Estimated by a model fitted to DFT

ML-predicted HSE06 predicts that the Ti_Ce substitutional defect in the first coordination shell of Ag at a site normally held by Ce in fluorite CeO2 has a fixed-charge binding energy for Ag_Ce(-1) + Ti_Ce(0) → Ag_Ce–Ti_Ce(-1) of 0.68 eV. ML-estimated HSE06 gives As on C's site next to interstitial Co in 4H-SiC an equilibrium binding energy at the conduction band's bottom of 0.67 eV. ML-HSE06 predicts that Al on the Zr site paired with a Fe_i interstitial in monoclinic ZrO2 has an energy released by the reaction Al_Zr(-1) + Fe_i(0) → Al_Zr–Fe_i(-1) of 0.58 eV. ML-predicted HSE06 predicts that the nearest-neighbour configuration of the Co interstitial and Sc substituting for Al in α-Al2O3 has a binding energy at E_F = the conduction band's bottom of 0.98 eV. ML-estimated HSE06 predicts that a single Al atom replacing Mo directly beside the Sn-on-Mo substitution in 2H-MoS2 has a reaction energy gain for Al_Mo(-1) + Sn_Mo(-1) → Al_Mo–Sn_Mo(-2) of 0.03 eV. surrogate HSE06 gives In occupying one Hf site in the first coordination shell of an empty Hf lattice site in polar orthorhombic HfO2 a binding energy (positive if they attract) (In_Hf(-1) + v_Hf(-2) → In_Hf–v_Hf(-3)) of -0.06 eV. ML-predicted HSE06 predicts that substitutional P on the O sublattice paired with P on the Si site in α-quartz SiO2 (remark: shallow levels aren't counted) has a 0/-2 level, VBM-referenced of 6.93 eV. estimated HSE06 predicts that Na on Al's site next to Si on Al's site in wurtzite AlN has a binding energy, neutral complex from neutral partners of 5.31 eV. surrogate HSE06 gives a Cu interstitial beside Y substituting for Ga in zinc-blende GaAs an energy gain upon Y_Ga(0) + Cu_i(-1) → Y_Ga–Cu_i(-1) of 0.23 eV. ML-HSE06 predicts that a complex of Si at a B site and Ti in place of one B atom in cubic BAs (F-43m) (remark: shallow levels aren't counted) has a transition level above valence band (+1/0) of 1.75 eV. estimated HSE06 gives Sn atom at an interstitial site, q = +1 in β-Si3N4 a kinetic barrier to long-range diffusion of 0.15 eV. ML-predicted HSE06 gives a complex of Hf in place of one Ga atom and Mn in place of one Ga atom in wurtzite GaN a complex binding energy for total charge 0 of 0.62 eV. surrogate r2SCAN gives migration of interstitial phosphorus in GeO2 (P42/mnm) (rutile, charge +1) a migration enthalpy of 1.67 eV. surrogate HSE06 predicts that Nb occupying one In site adjacent to an interstitial H atom in cubic InP (F-43m) (remark: shallow levels aren't counted) has a +3/+1 transition level relative to the CBM (downward) of 1.06 eV. ML-predicted HSE06 predicts that interstitial Na next to interstitial vanadium (V, which isn't a vacancy) in diamond cubic Si (Fd-3m) (remark: shallow levels aren't counted) has a (+/0) level relative to the valence band maximum of 0.92 eV. estimated HSE06 gives one H atom in an interstitial position as a nearest neighbour of the Fe_Zn substitutional defect in wurtzite ZnO (P63mc) a complex binding energy with E_F at the conduction band's bottom of 0.26 eV. surrogate HSE06 gives Hf on Ga's site next to Sr on Zn's site in InGaZnO4 (P2/m) (an ordered alloy) a pair binding energy at total charge +1 of 0.14 eV. estimated HSE06 gives P on Mg's site next to Ti on Mg's site in rock-salt MgO (remark: shallow levels aren't counted) an energy of the +5/+4 transition above the valence band top of 2.1 eV. ML-estimated HSE06 gives B on C's site next to interstitial Cu in diamond (C) (remark: shallow levels aren't counted) a ε(0/-1) referenced to the valence band edge of 4.76 eV. ML-HSE06 predicts that substitutional F on the O sublattice paired with S replacing an O atom in bixbyite Sc2O3 (remark: shallow levels aren't counted) has a transition level above valence band (+5/+3) of 1.06 eV. surrogate HSE06 predicts that Ga on Zr's site next to In on Zr's site in zircon, ZrSiO4 (remark: shallow levels aren't counted) has a location of ε(+1/0) above the valence band edge of 0.22 eV. ML-estimated r2SCAN predicts that the Ca_Cu-V_Cu pair in Cu (fcc) has a long-range migration barrier of 0.99 eV. surrogate HSE06 gives a complex of a Ge_La substitution and a N_i interstitial in hexagonal La2O3 (remark: shallow levels aren't counted) a transition level for +4/+3 relative to the VBM of 1.45 eV. ML-predicted HSE06 gives Ga on O's site next to Mn on Zr's site in HfZrO4 (Pc) (an ordered alloy) (remark: shallow levels aren't counted) a (-2/-3) level measured from the valence band maximum of 3.94 eV. surrogate HSE06 predicts that Te_O with a neighbouring V_O in charge state +2 in HfSiO4 (zircon-type) has a migration barrier of 3.61 eV. ML-r2SCAN predicts that interstitial Br diffusion in LaAlO3 (R-3c) (rhombohedral, charge -1) has a migration barrier of 1.12 eV. ML-estimated HSE06 predicts that Pt_int with charge +2 in zinc-blende ZnTe has a kinetic barrier to long-range diffusion of 0.84 eV. ML-HSE06 gives the 1NN complex of a single Y atom replacing Ga with a single Mn interstitial in β-Ga2O3 (remark: shallow levels aren't counted) a thermodynamic charge transition level (+3/+2) from the valence band of 1.33 eV. ML-estimated r2SCAN gives Ta_int in the +3 charge state in bixbyite In2O3 a migration barrier of 1.89 eV. surrogate HSE06 predicts that the nearest-neighbour configuration of a single Cl atom replacing O and Y at a site normally held by Si in orthorhombic Si2N2O has a binding energy of the pair in charge state +2 of 0.66 eV.